Estimated by a model fitted to DFT

the I$\bar{4}$2d CdSiAs$_{2}$ (101)/F$\bar{4}$3m TiNiSn (110) interface was studied in ML-estimated r²SCAN+rVV10, where its interfacial work of separation equals 1.79 J/m^2.